# Predictions of a model fitted to DFT for known or invented materials (not first-principles results)

CsSc6Ta6Ge3C6Cl6 (P-62m) was studied in ML-r2SCAN, where its formation enthalpy equals -1.22 eV atom⁻¹.
The (100) surface of Zr3Ti4In13 (P4/mmm) was studied in ML-r2SCAN, where its γ_surf equals 1.09 J/m^2.
Within ML-r2SCAN+rVV10, the LaGaO3(010)–Mo(110) interface (remark: this method failed a lab check) is found to have an interfacial work of separation of 2.96 J/m^2.
Within ML-r2SCAN, amorphous La50Bi38Hf12 oxide (remark: a learned potential made the glass) is found to have a static dielectric constant ε0 of 23.4.